Approximate values from a learned model for possibly hypothetical materials (not simulated directly):

## SnRu$_2$Mg in Fm$\bar{3}$m
ML-DFT (r2SCAN) results
E$_f$: -0.1 eV atom⁻¹

## Cu$_4$FeInNa$_3$O$_{10}$ in P2/m
ML-r2SCAN+U results
E$_f$: -1.2 eV atom⁻¹

## AlBeCuO$_3$ in R3m
ML-DFT (r2SCAN) results
E$_f$: -2.5 eV atom⁻¹

## AgBS$_2$ in I$\bar{4}$2d
ML-hybrid DFT (HSE06) results
E$_f$: -0.3 eV atom⁻¹